In place of calculations or measurements, all entries below give a machine-learned model's estimate of what the named method would yield. Some random noise has been added.

Property: complex binding energy (sum of the two neutral formation energies minus that of the neutral pair); system: an added Mo atom on top of the layer next to one Al atom adsorbed on the sheet in monolayer MoS2; ML-predicted HSE06 value: 1.22 eV.
The ML-predicted HSE06 number for the pair stabilization energy (energy saved by combining two neutral defects into a neutral complex) of the first-neighbour pair formed by the Ti-on-Ga substitution and the Se-on-O substitution in Ga2O3 (C2/m) is about -0.93 eV.
Based on ML-predicted HSE06, the neutral-pair binding energy (positive when the pair is more stable than its separate neutral parts) for the nearest-neighbour configuration of an extra Mn atom between lattice sites and Cd substituting for Ga in GaP (F-43m) is estimated at 2.14 eV.
ML-predicted HSE06 neutral-pair binding energy (positive when the pair is more stable than its separate neutral parts) for the 1NN complex of the Na-on-Hf substitution with the Cr interstitial in monoclinic HfO2: about 7.2 eV.
For the binding energy (separated minus paired, all defects neutral) for a defect pair in bulk hexagonal BN with an extra Nb atom between lattice sites next to a single Mn interstitial, the ML-predicted HSE06 value is about 1.4 eV.
Applied to the Nb interstitial with the Cu_Ti substitutional defect as its nearest neighbour in tetragonal SrTiO3, ML-predicted HSE06 gives the neutral-pair binding energy as 7.89 eV.
For Mn substituting for Zn and the Br_Se substitutional defect on neighbouring sites in ZnSe, we find the ML-predicted HSE06 pair dissociation energy (energy needed to split the neutral pair into isolated neutral defects) to be 0.60 eV.
Note on a single S atom replacing O in the first coordination shell of the Co-on-Ga substitution in InGaZnO4 (P2/m): neutral-pair binding energy with ML-predicted HSE06 is 1.0 eV.
Method: ML-predicted HSE06; property: pair stabilization energy (energy saved by combining two neutral defects into a neutral complex); structure: one Ni atom in place of a host Ga atom as a nearest neighbour of one Ge atom in place of a host Ga atom in GaSb (F-43m); value: 0.6 eV.
The ML-predicted HSE06 value of the association energy (energy released on pairing, with all species neutral) for the first-neighbour pair formed by Pd substituting for Zn and Si substituting for Te in ZnTe (F-43m) is about 1.77 eV.
The ML-predicted HSE06 data give the binding energy (drop in energy from two distant neutral defects to one neutral pair) for the nearest-neighbour configuration of an interstitial Mn atom and substitutional Bi on the As site in zinc-blende BAs as 0.5 eV.
Applied to Ba at a site normally held by Si immediately neighbouring interstitial Pt in α-quartz SiO2, ML-predicted HSE06 gives the neutral complex binding energy as about 7.45 eV.
